Machine-learning estimates, not calculations

According to ML-predicted HSE06, Hf at a site normally held by Sr with an empty O lattice site as its nearest neighbour in antiferrodistortive SrTiO3 has a binding energy (positive if they attract) (Hf_Sr(0) + v_O(+2) → Hf_Sr–v_O(+2)) of 0.1 eV.
At the estimated HSE06 level, the Ge vacancy and one Bi atom in place of a host Ge atom side by side in SiGe, ordered as zinc blende (the real alloy is random) (remark: shallow levels aren't counted) shows a ε(0/-1) − E_V of 0.41 eV.
At the surrogate HSE06 level, the B_Si substitutional defect directly beside one Pt atom in place of a host Si atom in 3C-SiC (remark: shallow levels aren't counted) shows a +1/0 level below the conduction band minimum of 1.76 eV.
At the ML-estimated HSE06 level, the nearest-neighbour configuration of N occupying one O site and Cu at a site normally held by Hf in HfZrO4 in Pc (an ordered alloy) shows a binding energy when E_F lies at the conduction band's bottom of -0.46 eV.
At the surrogate HSE06 level, migration of interstitial lanthanum in YOF in R-3m (rhombohedral, charge +3) shows an activation energy for migration of 2.16 eV.
According to ML-HSE06, Si on Al's site next to Zn on Al's site in wurtzite AlN (remark: shallow levels aren't counted) has a ε(+1/0) referenced to the valence band edge of 0.41 eV.
According to ML-predicted HSE06, a Cd atom occupying a Zr site next to Ti replacing a Zr atom in monoclinic ZrO2 in P21/c has a binding energy for E_F pinned at mid-gap of 0.29 eV.
At the ML-predicted HSE06 level, Al replacing a Ti atom next to a F_i interstitial in anatase TiO2 in I41/amd shows a binding energy of the pair in charge state -2 of 0.07 eV.
According to surrogate HSE06, the B_N-Sn_B complex in h-BN in P63/mmc has a reaction energy gain for B_N(-1) + Sn_B(+1) → B_N–Sn_B(0) of 2.94 eV.
According to ML-predicted HSE06, a complex of hafnium substituting for germanium and substitutional indium on the germanium sublattice in germanium has a complex binding energy with E_F at mid-gap of -0.07 eV.
According to estimated r2SCAN, the -4 state of Ca_Al with a neighbouring V_Al in AlAs in F-43m (zinc-blende) has a migration enthalpy of 2.12 eV.
At the ML-r2SCAN level, interstitial Ta diffusion in InGaZnO4 in P2/m (ordered crystalline, charge +4) shows a migration enthalpy of 1.43 eV.
At the ML-estimated HSE06 level, Te migration by the vacancy mechanism in La2O3 in P-3m1 (hexagonal, on O's site, paired with a vacancy of O, charge +2) shows a migration barrier of 2.1 eV.
At the ML-estimated r2SCAN level, migration of interstitial calcium in YF3 in Pnma (orthorhombic, charge +2) shows a migration barrier of 1.58 eV.
At the estimated r2SCAN level, Re migration by the interstitial mechanism in Sc2O3 in Ia-3 (bixbyite, charge +3) shows a long-range migration barrier of 2.37 eV.
According to estimated HSE06 hybrid DFT, vanadium at an interstitial site next to a tellurium substitutional in silicon has a pair binding energy (> 0 is attractive) for Te(Si)[0] + vanadium(i)[0] → (Te(Si)–vanadium(i))[0] of 0.98 eV.
According to ML-estimated HSE06, the first-neighbour pair formed by the Mg-on-Al substitution and a single Sn atom replacing Al in rhombohedral LaAlO3 has a defect-pair binding energy for Mg_Al(-1) + Sn_Al(+1) → Mg_Al–Sn_Al(0) of 0.2 eV.
According to ML-HSE06, hafnium in place of one cerium atom next to a lithium atom occupying a cerium site in fluorite CeO2 (remark: shallow levels aren't counted) has a transition level above valence band (0/-1) of 1.05 eV.
At the ML-HSE06 level, the P_O-Na_i pair in bromellite (BeO) shows a reaction energy gain for P_O(+2) + Na_i(+1) → P_O–Na_i(+3) of -0.74 eV.
According to ML-estimated HSE06, Ge on In's site next to interstitial P in zinc-blende InP in F-43m has a Fermi-level-dependent binding energy at mid-gap of 0.18 eV.
At the ML-predicted HSE06 level, the Y_Cu substitutional defect next to a single Re atom replacing Cu in cuprite Cu2O shows a binding energy of the neutral pair of 0.41 eV.
According to ML-HSE06, Ag on Sn's site next to Be on Sn's site in litharge-type SnO has a binding energy for Ag_Sn(0) + Be_Sn(0) → Ag_Sn–Be_Sn(0) of 0.41 eV.
At the ML-HSE06 level, Be on In's site next to interstitial F in bixbyite In2O3 shows a binding energy (attraction positive) for Be_In(0) + F_i(0) → Be_In–F_i(0) of 0.97 eV.
At the surrogate HSE06 level, Mg on Hf's site next to interstitial O in polar orthorhombic HfO2 shows a binding energy (positive if they attract) (Mg_Hf(0) + O_i(0) → Mg_Hf–O_i(0)) of 1.59 eV.
According to ML-estimated HSE06, Cl on the O sublattice immediately neighbouring the Ca-on-Mg substitution in MgO in Fm-3m has a binding energy (positive if they attract) (Fermi level at the valence band's top) of -0.04 eV.
At the surrogate HSE06 level, a Cu interstitial next to a Mn interstitial in zinc-blende ZnS (remark: shallow levels aren't counted) shows a location of ε(+2/+1) above the valence band edge of 2.16 eV.
At the surrogate r2SCAN level, the Mo_Ga–V_Ga complex with charge 0 in GaN (wurtzite) shows an energy barrier for diffusion (excluding formation) of 2.83 eV.
At the ML-estimated HSE06 level, the Ag_C-Mg_C pair in C in Fd-3m shows a binding energy (positive if they attract) (between neutral defects) of 7.91 eV.
According to ML-estimated HSE06, Si on Al's site next to Ti on Al's site in theta-Al2O3 has a binding energy with the Fermi level at mid-gap of -0.26 eV.
According to ML-predicted HSE06, the B_Si-Cl_i complex in zircon-type ZrSiO4 has a binding energy with the Fermi level at mid-gap of 1.62 eV.
According to surrogate HSE06, C on Te's site next to Sn on Cd's site in zinc-blende CdTe has a complex binding energy, C_Te(-2) + Sn_Cd(+2) → C_Te–Sn_Cd(0) of 1.61 eV.
According to ML-estimated HSE06, lanthanum replacing a silicon atom beside iodine at an oxygen site in hafnon, HfSiO4 (remark: shallow levels aren't counted) has a E(+4/+3) − E_VBM of 0.56 eV.